BaOSnTe (P4/nmm) / ML-optB86b-vdW / estimated Eg: 0.56 eV